Predictions of a model fitted to DFT for possibly hypothetical materials (not first-principles results):

Calculations on a-Al<sub>0.43</sub>Si<sub>0.42</sub>Zr<sub>0.15</sub>O<sub>1.07</sub>N<sub>0.48</sub> with ML-r2SCAN (remark: a learned potential made the glass) yield a static dielectric constant of 9.6.
Calculations on amorphous SiO2/HfO2 with an oxide layer of 75% Tl and 25% Sc with ML-r2SCAN (remark: a learned potential made the glass; this method failed a lab check; the HfO2 is largely crystalline) yield a threshold shift of -1.001 V.
With ML-r2SCAN+rVV10, we obtain for PuVNiPb<sub>3</sub>O<sub>11</sub> (P1) a mean lattice thermal conductivity with one isotope of each element at 300 K by the Boltzmann equation in r2SCAN of 1.48 W/(m K).
With ML-r2SCAN with HSE06 band edges, we obtain for a Nb<sub>3</sub>Os/α-Ga<sub>2</sub>O<sub>3</sub>(0001) stack (remark: this method failed a lab check) an electron barrier of 0.35 eV.
With ML-r2SCAN, we obtain for a neutral Mo vacancy defect (v<sub>Mo</sub>) in Zr<sub>16</sub>Mo<sub>15</sub>Ru (Immm) (Mo-rich) a defect formation energy of 1.90 eV.
With ML-r2SCAN+rVV10, we obtain for amorphous Al9In5Se86 (remark: a learned potential made the glass) a formation energy of -0.16 eV/atom.
Calculations on Ag2SbAsP4Se12 (R-3) with ML-r2SCAN+rVV10 yield an energy of formation of -0.10 eV/atom.
With ML-r2SCAN, we obtain for Ag2SiF6 (P4/mnc) a hole mass of 8.6 m_e.
Calculations on Gd<sub>4</sub>Mn<sub>6</sub>SiO<sub>19</sub> (Ima2) with ML-HSE06 yield a predicted band gap of 1.84 eV.
With ML-r2SCAN, we obtain for Li<sub>2</sub>Sn<sub>2</sub>Se<sub>3</sub> (C2/m) (remark: without LO-TO splitting) a top optical phonon of 345 cm-1.
Calculations on Ra<sub>3</sub>Er<sub>2</sub>O<sub>5</sub>I<sub>2</sub> (I4/mmm) with ML-r2SCANh yield a static permittivity of 16.5.
With ML-HSE06, we obtain for a-Si<sub>13</sub>Sb<sub>42</sub>Se<sub>14</sub>S<sub>31</sub> (at.%) (remark: a learned potential made the glass) a predicted gap without tail states of 1.86 eV.